Machine-learning estimates, not calculations

BAs in F-43m, Ta migration by the vacancy mechanism, zinc-blende, on B's site, paired with a vacancy of B, charge +2 / surrogate r²SCAN / migration barrier: 3.76 eV
elemental rhodium, vacancy-mediated vanadium diffusion on the rhodium sublattice / ML-predicted r²SCAN / migration barrier: 1.69 eV
indium monophosphide, C_i diffusion, 4+ charge state / ML-HSE / migration barrier: 1.82 eV
columbium, migration of the I_Nb–V_Nb pair / ML-estimated r²SCAN / migration barrier: 1.22 eV
gallium monophosphide, migration of the Ca_Ga–V_Ga pair, 4- charge state / ML-predicted HSE / migration barrier: 2.24 eV
elemental silicon, Ni_i diffusion, 2+ charge state / ML-HSE / migration barrier: 0.6 eV
θ-aluminum(III) oxide, As_i diffusion, 3+ charge state / estimated HSE / migration barrier: 1.16 eV
zinc telluride, Co_i diffusion, neutral charge state / ML-predicted HSE / migration barrier: 0.33 eV
garnet Y3Al5O12, Ga_i diffusion, 3+ charge state / ML-estimated HSE / migration barrier: 0.94 eV
wurtzite beryllium monoxide, Ti_i diffusion, 3+ charge state / ML-predicted HSE / migration barrier: 1.92 eV
ordered zinc-blende In0.5Ga0.5As, Nb_i diffusion, 3+ charge state / ML-r²SCAN / migration barrier: 1.24 eV
α-quartz silicon(IV) oxide, N_i diffusion, 1+ charge state / estimated r²SCAN / migration barrier: 1.41 eV